Q: What does ML-DFT-r2SCAN give for orthorhombic Zn3H3ICl2O3 (space group Pba2) (absolute temperature 300 K)?
A: The median mean free path Λ of thermal energy carriers is 13.1 nm.